# Output of a DFT surrogate for materials that may not exist (not first-principles results)

## GaGeSe homobilayer
ML-r2SCAN+rVV10 results
remark: this method failed a lab check
interlayer separation energy: 0.251 J/m²

## S(OH)2 homobilayer
ML-r2SCAN+rVV10 results
remark: this method failed a lab check
interlayer separation energy: 0.324 J/m²

## NiTe homobilayer
ML-r2SCAN+rVV10 results
remark: this method failed a lab check
interlayer separation energy: 0.607 J/m²

## Nb2NiSe6 homobilayer
ML-r2SCAN+rVV10 results
remark: this method failed a lab check
interlayer separation energy: 0.347 J/m²

## bilayer CaI2
ML-r2SCAN+rVV10 results
remark: this method failed a lab check
interlayer separation energy: 0.163 J/m²

## ZnI2 bilayer (space group No. 164)
ML-r2SCAN+rVV10 results
remark: this method failed a lab check
interlayer separation energy: 0.189 J/m²

## NbRhSe4 homobilayer
ML-r2SCAN+rVV10 results
remark: this method failed a lab check
interlayer separation energy: 0.354 J/m²

## bilayer Cd(OH)2
ML-r2SCAN+rVV10 results
remark: this method failed a lab check
interlayer separation energy: 0.549 J/m²

## PtTaSe4 homobilayer
ML-r2SCAN+rVV10 results
remark: this method failed a lab check
interlayer separation energy: 0.351 J/m²

## LaBr3 homobilayer
ML-r2SCAN+rVV10 results
remark: this method failed a lab check
interlayer separation energy: 0.286 J/m²

## Bi2TeS2 homobilayer
ML-r2SCAN+rVV10 results
remark: this method failed a lab check
interlayer separation energy: 0.278 J/m²

## Nb2AgF12 homobilayer
ML-r2SCAN+rVV10 results
remark: this method failed a lab check
interlayer separation energy: 0.255 J/m²